Values estimated by a neural network for known or invented materials (not simulated directly)

[ML-HSE06] At3 P1 (Pmmn): predicted energy band gap = 1.39 eV
[ML-r²SCAN with HSE06 band edges] AuCu3/InAlP2(001) Schottky contact (remark: this method failed a lab check): Schottky barrier height for electrons = 1.19 eV
[ML-r2SCAN] Ag2 Al1 Au4 La1 (R-3m): predicted energy band gap = 0.00 eV
[ML-r²SCAN+rVV10] Ag1 Co2 Te1 (P-3m1): predicted energy band gap = 0.00 eV